Predictions of a model fitted to DFT for materials that may not exist (not simulated directly):

Calculations on monoclinic Li₄Ca₃Ge₂N₆ (C2/m) with ML-r2SCAN+rVV10 yield an electron effective mass of 0.50 m_0.
Calculations on In2LiAgF6 (P-3m1) with ML-DFT (r2SCAN) yield an electron effective mass of 0.60 m_0.
Calculations on C6H4Cl2N2Si2 (P21/c) with ML-r2SCAN+rVV10 yield an electron effective mass of 4.5 m_0.
Calculations on monoclinic KLa₂ScO₅ (Pm) with ML-DFT (r2SCAN) yield an electron effective mass of 1.25 m_0.